Estimates, from a fitted model

Chapter 3 focuses on Ga0.87Al0.13As0.079Sb0.921, with an ML-estimated fundamental band gap of 0.96 electron volts.
Chapter 3 focuses on Ba$_{3}$HfS$_{5}$, with an ML-estimated fundamental band gap of 2.63 electron volts.